Machine-learning estimates for real and hypothetical materials (not simulated directly):

- Ta3SeI7 (2L): ML-r²SCAN+rVV10 (remark: this method failed a lab check) work of separation 0.264 J m-2
- FeBr2 (2L): ML-r²SCAN+rVV10 (remark: this method failed a lab check) work of separation 0.214 J m-2
- 2L-TiCl3 (SG 151): ML-r²SCAN+rVV10 (remark: this method failed a lab check) work of separation 0.187 J m-2
- bilayer ThTe2Br2: ML-r²SCAN+rVV10 (remark: this method failed a lab check) work of separation 0.229 J m-2
- CaB2O2H10 (2L): ML-r²SCAN+rVV10 (remark: this method failed a lab check) work of separation 0.304 J m-2
- TaFe2Te3 (2L): ML-r²SCAN+rVV10 (remark: this method failed a lab check) work of separation 0.340 J m-2
- SrTeO3 (2L): ML-r²SCAN+rVV10 (remark: this method failed a lab check) work of separation 0.360 J m-2
- BaCNSeCl(H2O) (2L): ML-r²SCAN+rVV10 (remark: this method failed a lab check) work of separation 0.518 J m-2
- bilayer GeP2: ML-r²SCAN+rVV10 (remark: this method failed a lab check) work of separation 0.301 J m-2
- VOsS4 (2L): ML-r²SCAN+rVV10 (remark: this method failed a lab check) work of separation 0.372 J m-2
- Zn2In2S5 (2L): ML-r²SCAN+rVV10 (remark: this method failed a lab check) work of separation 0.521 J m-2
- Br3Te4 (2L): ML-r²SCAN+rVV10 (remark: this method failed a lab check) work of separation 0.285 J m-2
- V2GaSe2 (2L): ML-r²SCAN+rVV10 (remark: this method failed a lab check) work of separation 0.373 J m-2
- CrAgP2S6 (2L): ML-r²SCAN+rVV10 (remark: this method failed a lab check) work of separation 0.252 J m-2
- Mg3Ge2O5(OH)4 (2L): ML-r²SCAN+rVV10 (remark: this method failed a lab check) work of separation 0.348 J m-2
- NbPtS5 (2L): ML-r²SCAN+rVV10 (remark: this method failed a lab check) work of separation 0.339 J m-2
- SiAs2 (2L): ML-r²SCAN+rVV10 (remark: this method failed a lab check) work of separation 0.291 J m-2
- CuSBr (2L): ML-r²SCAN+rVV10 (remark: this method failed a lab check) work of separation 0.298 J m-2
- RhOCl (2L): ML-r²SCAN+rVV10 (remark: this method failed a lab check) work of separation 0.265 J m-2
- ThNI (2L): ML-r²SCAN+rVV10 (remark: this method failed a lab check) work of separation 0.277 J m-2
- In2Se5 (2L): ML-r²SCAN+rVV10 (remark: this method failed a lab check) work of separation 0.317 J m-2
- Ag2ICl(H2O) (2L): ML-r²SCAN+rVV10 (remark: this method failed a lab check) work of separation 0.491 J m-2
- bilayer V2NiSe4: ML-r²SCAN+rVV10 (remark: this method failed a lab check) work of separation 0.375 J m-2
- AuI (2L): ML-r²SCAN+rVV10 (remark: this method failed a lab check) work of separation 0.262 J m-2